compound, space group, system, method, remark, result
CaCuTeF, P4/nmm, "antisite Ca on the Cu sublattice (Ca_Cu), at the chemical potential limit most favorable to the defect", ML-r2SCAN with HSE06 band edges, further charges may be stable, formation energy with Fermi level at valence band top (charge +1) 2.1 eV
GeS, P-1, -, ML-r2SCAN+rVV10, -, density 3.9 g/cm³
niobium molybdenum boride (Nb2MoB6), P6/mmm, -, ML-r²SCAN, -, interband ε2 (1.25 eV) 34
intermetallic HfCuGa2, Cmcm, -, ML-r²SCAN, -, density 10 g/cm³
platinum yttrium fluoride (PtY7F24), P-1, -, ML-r²SCAN, -, magnetic moment 0.02 μB per atom
CsMgScSe2S, Cmc21, -, ML-r2SCAN+rVV10, -, cohesive energy 4.3 eV/atom
lithium copper arsenide (Li14Cu12As13), P1, -, ML-r²SCAN, -, states at Fermi level 0.25 per eV per atom
Mg(0001) on a LaOBr(001) substrate, -, -, ML-r2SCAN+rVV10, -, spacing 3.5 Å
Sr2Bi2O2Te3, C2/m, 300 K, ML-r2SCAN+rVV10, -, frequency below which heat is carried (90%) 127 cm-1
gold cadmium aluminum telluride (AuCdAlTe3), Cm, antisite Cd on the Au sublattice (Cd_Au), ML-HSE06, further charges may be stable, transition level below conduction band (+1/0) 0.0 eV
Bi4O4S3, Amm2, -, ML-r²SCAN, -, estimated least direct gap slope with log volume -1.4 eV
Y4NiGa3, Pmm2, -, ML-r²SCAN, -, permittivity at 633 nm (ε2) 14
titanium nickel antimonide (Ti3Ni3Sb4), I-43d, -, ML-r2SCAN+rVV10, -, magnetic moment 0.00 μB per atom
non-crystalline W31Si15B27H27 (2.708 g/cm3), -, -, ML-r2SCAN+rVV10, a learned potential made the glass, mean bond length 2.00 Å
Si3Te2AsSe3S6, P-1, -, ML-r2SCAN+rVV10 shifted to the HSE06 gap, -, refractive index at long wavelengths 2.6
ErScO3, Pnma, -, ML-r²SCAN, -, highest phonon frequency 707 cm-1
intermetallic YRhNi4, P-6m2, -, ML-r²SCAN, -, resistivity times mean free path along best axis 9 ×10⁻¹⁶ Ω m²
intermetallic Li3In9HgPt2, P63/mmc, -, ML-r²SCAN, -, permittivity at 633 nm (ε1) -21
rubidium titanium silver telluride (RbTi2Ag9Te9), I-42m, -, ML-r2SCAN+rVV10 and r2SCAN, -, largest shear d 22 pC/N
hafnium cadmium silicide (Hf4CdSi7), I-4m2, -, ML-r²SCAN, -, rms Fermi velocity 5.4 ×10⁵ m/s
intermetallic ScCo5Sn, P4/mmm, -, ML-r²SCAN, -, interband ε2 (0.75 eV) 49
Mg2Al2Ge2As3P3, P21, at 300 K, ML-r²SCAN, -, lattice thermal diffusivity 12 mm²/s
thallium niobium sulfide (Tl4Nb2S11), C2, -, ML-r2SCAN+rVV10, -, electron mass (along c) 1.7 m_e
Ga4SnSb2Te, P212121, -, ML-r²SCAN, -, elastic constant (C12) 33 GPa
FeAs2(101) (Pnnm) with a GaAs(110) (F-43m) overlayer, -, -, ML-r2SCAN+rVV10 with HSE06 band edges, -, conduction offset (film less substrate) -0.1 eV
rubidium yttrium uranium sulfide (Rb2YUS4), P2/m, -, ML-r2SCAN+rVV10, -, hole density of states mass 3.3 m_e
cadmium zinc sulfide (CdZn2S3), Cmc21, -, ML-r2SCANh, -, estimated least direct gap 2.9 eV
BaSi2O2N2, Pbcn, missing Si atom (v_Si), ML-HSE06, further charges may be stable, transition level below conduction band (0/-1) 1.7 eV
CrO3, Pnma, -, ML-r2SCAN+rVV10 and r2SCAN, -, mean longitudinal polar phonon 66 meV
CuCrF4, P21/c, -, ML-HSE06, -, refractive index 1.7
Fe33Si4Ge4Bi6As3, I4/mmm, -, ML-r²SCAN, -, lead of parallel spins over the best other order 0 meV per magnetic atom
TePdSi3, I4mm, -, ML-r²SCAN, -, interband ε2 (0.5 eV) 36